Ca3Zn6P3O in Pm-3n was studied in ML-DFT-r2SCAN, where its ΔE_f equals -0.83 eV/atom.

Within ML-DFT-r2SCAN, Li2Al3AsS4 in I-4m2 is found to have a ΔE_f of -1.27 eV/atom.

Within ML-DFT-r2SCAN, BiO(PO4) in P212121 is found to have a ΔE_f of -1.59 eV/atom.

CdIn5S8 in F-43m was studied in ML-DFT-PBEsol, where its ΔE_f equals -0.61 eV/atom.